## sodium molybdenum fluoride Na₂MoF₈ in P1
ML-r²SCAN results
total magnetic moment per atom: 0.00 μB per atom

## Mg₆Sc₉Al₂₄Zn₅ intermetallic in Pbam
ML-r²SCAN results
maximum plasma frequency: 3.8 eV

## PdV₇MnMg₄₂Y₇ in P1
ML-r²SCAN results
magnitude of the spin polarization at the Fermi level: 2 %

## Fe2SnF8 in I-42m
ML-r2SCAN+U results
energy separation to the next valence band of the same spin: 0.87 eV